Machine-learning estimates, not calculations

film of TiN (001) on Sr-terminated SrVO3 (001) (cubic perovskite structure)
functional: ML-r2SCAN+rVV10
remark: this method has passed no lab check, and failed one on pairs that react
W_sep: 0.93 J m⁻²

cuprite Cu2O (111)/cubic ZnAl2O4 (111)
functional: ML-r2SCAN+rVV10
W_sep: 2.08 J m⁻²